Approximate values from a learned model for known or invented materials (not calculations):

ML-r2SCAN+rVV10 run on AcCaKBr6 in P-31c, trigonal finished: electron effective mass = 0.9 m₀
ML-r2SCAN run on AuNd3GeS7 in P6_3, hexagonal finished: electron effective mass = 0.8 m₀
ML-r2SCAN run on LiSi2N3 in Imm2 finished: electron effective mass = 0.5 m₀
ML-r2SCAN, over all directions run on CaAs2Se4 in R-3m, rhombohedral finished: electron effective mass = 0.20 m₀
ML-r2SCAN run on Cu3Ca2SbO6 in R-3m, rhombohedral finished: electron effective mass = 0.6 m₀
ML-r2SCAN run on Sc2YK3S6 in C2/m, monoclinic finished: electron effective mass = 0.7 m₀
ML-r2SCAN+rVV10 run on C8H12ClNO2 in Cc finished: electron effective mass = 7 m₀
ML-r2SCAN+rVV10 run on C7H20BrO2PSi2 in P-1, triclinic finished: electron effective mass = 0.9 m₀
ML-r2SCAN+rVV10 run on NaCaInCl4 in P21/m finished: electron effective mass = 1.0 m₀
ML-r2SCAN+U run on TiNi2Rb2O6 in C2/m, monoclinic finished: electron effective mass = 4 m₀
ML-r2SCAN run on NaLuRuH6 in F-43m finished: electron effective mass = 0.7 m₀
ML-r2SCAN+U run on CoY2TeO6 in C2/c, monoclinic finished: electron effective mass = 2.2 m₀
ML-r2SCAN run on FrAs4O6At in P6/mmm finished: electron effective mass = 0.4 m₀
ML-r2SCAN run on Zn2LiBS4 in Pna2_1, orthorhombic finished: electron effective mass = 0.5 m₀
ML-r2SCAN+U run on PaURb4I4Cl8 in C2/m, monoclinic finished: electron effective mass = 10 m₀
ML-r2SCAN run on calcium cyanamide in P2_1/c, monoclinic finished: electron effective mass = 1.1 m₀
ML-r2SCAN run on NiBiLaGeO6 in R3, rhombohedral finished: electron effective mass = 1.1 m₀
ML-r2SCAN+rVV10 run on YGdNa2Se4 in P-3m1, trigonal finished: electron effective mass = 0.7 m₀
ML-r2SCAN+rVV10 run on Si18H12CoF6 in P-1, triclinic finished: electron effective mass = 1.7 m₀
ML-r2SCAN run on PdBi2O4 in R-3m, rhombohedral finished: electron effective mass = 0.8 m₀
ML-r2SCAN+U run on BaZnMnCl6 in I-4 finished: electron effective mass = 0.8 m₀
ML-r2SCAN run on Pt4Ti2ZrSb4 in I-42m, tetragonal finished: electron effective mass = 1.0 m₀
ML-r2SCAN+rVV10 run on SbN2F5 in Immm, orthorhombic finished: electron effective mass = 1.3 m₀
ML-r2SCAN+rVV10 run on CrLi3GePS7 in C2/m, monoclinic finished: electron effective mass = 2.0 m₀